{"formula": "Mg0.58Si0.33Ti0.09O1.42 glass", "xc": "ML-r²SCAN", "remark": "a learned potential made the glass", "predicted bandgap energy with band tails included [eV]": 3.4}
{"formula": "Sc0.54Te0.21Mg0.21La0.04O1.5 glass", "xc": "ML-r²SCAN", "remark": "a learned potential made the glass", "predicted bandgap energy with band tails included [eV]": 3.2}